These calculated values have been blurred a little, so none is exact.

Note that the approximate r2SCAN lowest energy found relative to the nearest pair (charge +3, 3.96 Å apart) for a substitutional fluorine impurity at the oxygen site complexed with an oxygen vacancy defect in α-Al2O3 is about -0.30 eV.
Using approximate r2SCAN, we find that the lowest energy found relative to the nearest pair (charge -1, 2.52 Å apart) for a substitutional aluminum atom complexed with a substitutional germanium atom in C (Fd-3m) is -3.3 eV.
Approximate r2SCAN predicts the lowest energy found relative to the nearest pair (charge 0, 5.45 Å apart) for a substitutional aluminum atom complexed with a substitutional bismuth atom in c-Si to be about 0.2 eV.
Note on a substitutional indium impurity at the hafnium site complexed with a substitutional nitrogen impurity at the oxygen site in baddeleyite-type HfO2: lowest energy found relative to the nearest pair (charge -2, 4.36 Å apart) with approximate r2SCAN is 0.0 eV.
With the approximate r2SCAN functional, the lowest energy found relative to the nearest pair (charge -2, 3.87 Å apart) for a substitutional nitrogen impurity at the oxygen site complexed with a substitutional yttrium impurity at the titanium site in anatase TiO2 (I4_1/amd) works out to -0.3 eV.
Turning to an aluminum vacancy defect complexed with an oxygen vacancy defect in rhombohedral LaAlO3 (R-3c), the approximate r2SCAN lowest energy found relative to the nearest pair (charge -1, 4.14 Å apart) amounts to 1.0 eV.
In the case of B on C's site next to Mg on Si's site in 4H-SiC (P63mc) (remark: B_C–Mg_Si can rearrange into a lower defect), the lowest energy found relative to the nearest pair (charge -3, 3.61 Å apart) from approximate r2SCAN is about -0.94 eV.
Modelling an oxygen vacancy defect complexed with an oxygen vacancy defect in rutile TiO2 (P4_2/mnm) (remark: sensitive to the host's soft mode; v_O–v_O(+4) may not be converged) with approximate r2SCAN, one finds that the lowest energy found relative to the nearest pair (charge +4, 4.45 Å apart) is about 0.1 eV.
Approximate r2SCAN predicts the lowest energy found relative to the nearest pair (charge 0, 3.23 Å apart) for a substitutional sulfur impurity at the nitrogen site complexed with a substitutional zinc impurity at the gallium site in hexagonal GaN to be 0.21 eV.
Q: What is the approximate r2SCAN lowest energy found relative to the nearest pair (charge -3, 4.7 Å apart) for a substitutional nitrogen impurity at the arsenic site complexed with a gallium vacancy defect in zinc-blende GaAs? A: about 0.6 eV.
Result for a substitutional scandium impurity at the cerium site complexed with an oxygen vacancy defect in ceria (CeO2) (Fm-3m), approximate r2SCAN level, lowest energy found relative to the nearest pair (charge +1, 4.51 Å apart): about 0.60 eV.
Checked the approximate r2SCAN lowest energy found relative to the nearest pair (charge 0, 4.34 Å apart) for a substitutional fluorine impurity at the oxygen site complexed with a substitutional nitrogen impurity at the oxygen site in alpha-Al2O3 (R-3c) and got 0.53 eV.
Estimated lowest energy found relative to the nearest pair (charge -2, 3.62 Å apart) for a substitutional aluminum impurity at the silicon site complexed with a substitutional nitrogen impurity at the oxygen site in alpha-quartz SiO2 (approximate r2SCAN): -1.42 eV.
Approximate r2SCAN puts the lowest energy found relative to the nearest pair (charge -1, 3.61 Å apart) for a substitutional gallium impurity at the silicon site complexed with a silicon antisite on the carbon site in 4H-SiC (P6_3mc) (remark: Ga_Si–Si_C can rearrange into a lower defect) at -0.21 eV.
Based on approximate r2SCAN, the lowest energy found relative to the nearest pair (charge +2, 4.61 Å apart) for a substitutional silicon impurity at the gallium site complexed with a substitutional tin impurity at the gallium site in InGaZnO4 (P2/m, atomically ordered alloy) is estimated at about 0.03 eV.
Question: For Ga on Si's site next to N on O's site in α-quartz SiO2 (P3221), what is the lowest energy found relative to the nearest pair (charge -2, 3.53 Å apart) in approximate r2SCAN? Answer: about -0.8 eV.
The lowest energy found relative to the nearest pair (charge -4, 4.92 Å apart) that approximate r2SCAN assigns to C on O's site next to Mg on Hf's site in monoclinic HfO2 (P21/c) is -0.81 eV.
Within approximate r2SCAN, the lowest energy found relative to the nearest pair (charge -1, 4.05 Å apart) for N on O's site next to Ti on Zr's site in monoclinic ZrO2 (P21/c) comes to about 0.05 eV.
